- RhSb–AlGaN2(0001) interface: ML-r2SCAN meta-GGA interface energy E_int 1.8 J/m²